Properties predicted by machine learning for possibly hypothetical materials

| Formula | Space group | Method | Elastic stiffness constant C<sub>33</sub> [GPa] |
|---|---|---|---|
| strontium gold aluminum silicide (Sr<sub>2</sub>Au<sub>3</sub>Al<sub>4</sub>Si<sub>2</sub>) | Cmmm, no. 65 | ML-r²SCAN | 136 |
| FAuAl | Ama2, no. 40 | ML-r²SCAN | 105 |
| Sr<sub>7</sub>AcSI<sub>15</sub> | P1, no. 1 | ML-r2SCAN+rVV10 | 32 |
| ordered Tl<sub>2</sub>Se<sub>2.25</sub>Te<sub>0.75</sub> | P-1, no. 2 | ML-r2SCAN+rVV10 | 42 |
| MgNbO3 | Pnma | ML-r2SCAN+U | 306 |
| Sc<sub>3</sub>Ge<sub>2</sub>In<sub>4</sub> | C2/m, no. 12 | ML-r²SCAN | 114 |
| Hf<sub>8</sub>Ta<sub>4</sub>Pd<sub>6</sub>Ru<sub>3</sub>Rh<sub>3</sub> | P4/mmm, no. 123 | ML-r²SCAN | 288 |
| Y-Au-Ga compound YAuGa<sub>6</sub> | P4/mmm, no. 123 | ML-r²SCAN | 124 |